Estimates only: a machine-learned model predicted what each named method would give, and no value below is a calculation or measurement. Some random noise has been added.

The ML-r²SCAN+rVV10 result for the relaxed work of adhesion of an overlayer of Pt(001) on SrMoO4(112) (scheelite type) with 11.2 atoms/nm² of oxygen at the buried interface (remark: this method failed a lab check: a work of adhesion's change between two substrates) is 0.5 J/m².
The work of separation (relaxed, with the impurity staying on whichever surface gives the lower energy) for the Au(001)/ZrSiO4(101) (zircon type) interface after the addition of a sheet density of 1.0e15 fluorine atoms per cm² (remark: not checked against measurements), according to ML-DFT-r2SCAN, is 1.5 J/m².
For Ta2O5(111) (B-type pentoxide type) coated with Ir(111), with nitrogen impurities at 1.0e15 cm⁻² at the boundary (remark: not checked against measurements), the relaxed separation work expected from ML-DFT-r2SCAN is 0.3 J/m².
The work of separation for the W(110)/Al2SiO5(001) (andalusite type) boundary decorated with a sheet density of 1.1e15 hydrogen atoms per cm² (remark: this method failed a lab check: a work of adhesion's change between two substrates), according to ML-r²SCAN+rVV10, is 1.1 J/m².
Property: separation energy per unit area (after relaxation, impurity kept on the side that minimizes the energy); system: an overlayer of Ag(111) on B-terminated TiB2(0001) (aluminium diboride type) with 1.8 atoms/nm² of chlorine at the buried interface (remark: this method has passed no lab check, and failed one on pairs that react); ML-r²SCAN+rVV10 value: 1.73 J/m².
Applied to W(110) on CaF2(111) (fluorite type) with fluorine at 13.1 atoms per nm² between them (remark: not checked against measurements), ML-DFT-r2SCAN gives the relaxed interfacial work of separation as about 0.1 J/m².
The ML-r²SCAN+rVV10 result for the interfacial work of separation of the Ir(111)/HfO2(110) (polar orthorhombic hafnia structure) boundary decorated with an amount of oxygen equivalent to 1/3 ML (remark: this method failed a lab check: a work of adhesion's change between two substrates) is about 1.0 J/m².
When the Pd(111)-on-SrSnO3(001) (orthorhombic perovskite type) interface carrying a sheet density of 6.5e14 boron atoms per cm² (remark: not checked against measurements) is treated with ML-DFT-r2SCAN, the work of separation after relaxation is 2.17 J/m².
What does ML-DFT-r2SCAN give for the relaxed separation energy per unit area of S-terminated Ti2SC(0001) (211 MAX type) coated with Nb(110), with boron at 1/3 monolayer coverage at the boundary (remark: not checked against measurements)? 2.2 J/m².
For an overlayer of Co(0001) on La2O3(0001) (A-type sesquioxide type) with an amount of nitrogen equivalent to 0.57 ML at the buried interface (remark: not checked against measurements), the interfacial work of separation expected from ML-DFT-r2SCAN is 0.4 J/m².
ML-r²SCAN+rVV10 predicts the work of separation after relaxation for an overlayer of Ag(001) on ZrO2(001) (tetragonal zirconia structure) with 6.2 atoms of carbon per square nanometre at the buried interface (remark: this method failed a lab check: a work of adhesion's change between two substrates) to be 0.7 J/m².
If you need the work of separation for a film of Ag(111) on OsB2(210) (ruthenium diboride type) with oxygen at 11.3 atoms per nm² at the interface (remark: this method has passed no lab check, and failed one on pairs that react), ML-r²SCAN+rVV10 gives 0.60 J/m².
Modelling Ir(111)/V-terminated VB2(0001) (aluminium diboride type) with hydrogen at a dose of 5.6e14 cm^-2 between film and substrate (remark: not checked against measurements) with ML-DFT-r2SCAN, one finds that the relaxed separation work (lower of the values for leaving the impurity on the film or on the substrate) is 4.29 J/m².
